These calculated values have been blurred a little, so none is exact

## monoclinic ZrO2 (P21/c), nearest-neighbor Mg_Zr–Hf_Zr pair
approximate HSE06 hybrid DFT results
binding energy (positive if they attract) (Fermi level at mid-gap): -0.12 eV

## diamond cubic Si, nearest-neighbor B_Si–Al_Si pair
approximate HSE06 hybrid DFT results
binding energy (positive if they attract) (Fermi level at mid-gap): -0.48 eV

## wurtzite GaN (P63mc), nearest-neighbor O_N–C_N pair
approximate HSE06 hybrid DFT results
binding energy (positive if they attract) (between neutral defects): 3.1 eV

## rutile TiO2, nearest-neighbor v_O–F_O pair
approximate HSE06 hybrid DFT results
remark: sensitive to the host's soft mode; F_O–v_O(+3) may not be converged
binding energy (positive if they attract) (Fermi level at the host's own trapped hole's level): -0.18 eV

## 3C-SiC (F-43m), nearest-neighbor v_Si–C_Si pair
approximate HSE06 hybrid DFT results
remark: C_Si–v_Si(+1) can rearrange into a lower defect; C_Si–v_Si can rearrange into a lower defect; v_Si(+1) can rearrange into a lower defect; v_Si can rearrange into a lower defect
binding energy (positive if they attract) (Fermi level at the valence band's top): 0.44 eV

## monoclinic HfO2, nearest-neighbor N_i–Nb_Hf pair
approximate HSE06 hybrid DFT results
remark: Nb_Hf–N_i can rearrange into a lower defect; N_i can rearrange into a lower defect
binding energy (positive if they attract) (Fermi level at the host's own trapped hole's level): -0.24 eV

## monoclinic Ga2O3, nearest-neighbor Zn_Ga–Be_Ga pair
approximate HSE06 hybrid DFT results
binding energy (positive if they attract) (Fermi level at mid-gap): 0.14 eV

## alpha-Al2O3 (R-3c), nearest-neighbor Ge_Al–C_O pair
approximate HSE06 hybrid DFT results
binding energy (positive if they attract) (C_O(-1) + Ge_Al(+1) → C_O–Ge_Al(0)): 1.46 eV

## c-BN, nearest-neighbor v_N–S_N pair
approximate HSE06 hybrid DFT results
remark: S_N–v_N can rearrange into a lower defect; v_N can rearrange into a lower defect
binding energy (positive if they attract) (S_N(+1) + v_N(+1) → S_N–v_N(+2)): -0.06 eV

## zincblende ZnS, nearest-neighbor v_S–Cl_S pair
approximate HSE06 hybrid DFT results
binding energy (positive if they attract) (Cl_S(+1) + v_S(+2) → Cl_S–v_S(+3)): -1.13 eV

## orthorhombic Si2N2O (Cmc21), nearest-neighbor F_O–B_Si pair
approximate HSE06 hybrid DFT results
binding energy (positive if they attract) (B_Si(-1) + F_O(+1) → B_Si–F_O(0)): 2.75 eV

## wurtzite AlN, nearest-neighbor Zr_Al–Ca_Al pair
approximate HSE06 hybrid DFT results
binding energy (positive if they attract) (between neutral defects): 3.89 eV